Surrogate-model predictions

Q: What does ML-predicted r2SCAN+rVV10 give for BaPdS2(010)/TmN(100)?
A: The work of separation is 0.71 J/m².

Q: What does ML-predicted r2SCAN+rVV10 give for Nb4N5(100)/V(100)?
A: The work of separation is 4.81 J/m².

Q: What does ML-predicted r2SCAN+rVV10 give for FePd(101)/AgScO2(01-12) (remark: this method failed a lab check: work of separation)?
A: The work of separation is 1.43 J/m².

Q: What does ML-predicted r2SCAN+rVV10 give for TiRu(110)/SrPd2(100)?
A: The work of separation is 3.01 J/m².